1. GeSb2Se5 (P21/c): ML-r2SCAN+rVV10 shear wave velocity 1.4 km s⁻¹
2. tetragonal NaIn₅Se₈ (P-42m, #111): ML-r2SCAN+rVV10 shifted to the HSE06 gap refractive index at 589 nm 2.8